Properties predicted by machine learning for known or invented materials (not first-principles results).

At the ML-r2SCAN level, tetragonal B4Fe3Ni20 (I4/mmm, no. 139) shows a bulk modulus K of 225 GPa.
At the ML-r2SCAN level, orthorhombic As3N29Sr3 (Pbcm, no. 57) (calculated at 300 K) shows a kL (no isotope scattering) of 0.8 W m⁻¹ K⁻¹.
At the ML-r2SCAN+rVV10 level, a-Y25.6Al15O56.4N3 (remark: a learned potential made the glass) shows a formation energy per atom of -3.5 eV atom⁻¹.
At the ML-r2SCAN+U+rVV10 level, trigonal CdCl6CrCs (P312, no. 149) shows a hole eff. mass of 13 m_0.
At the ML-r2SCAN level, tetragonal AgBe2GaO4 (I-42m, no. 121) shows a static dielectric constant of 9.
At the ML-r2SCAN level, tetragonal O3Pd4Sc3TlZr (I4/mmm, no. 139) shows a modulus of rigidity (G) of 46 GPa.
According to ML-r2SCAN+U and HSE06, trigonal BaOTeZn (P3m1, no. 156) has a high-frequency dielectric constant ε∞ of 5.3.
According to ML-r2SCAN+rVV10, monoclinic GeRb2S4 (C2/m, no. 12) (calculated at 300 K) has a kL (no isotope scattering) of 0.8 W m⁻¹ K⁻¹.